## Ac3B5O12 (Pmna), native oxygen interstitial (O(i))
ML-DD-RSH-CAM results
remark: further charges may be stable
transition level above valence band (0/-1): 3.86 eV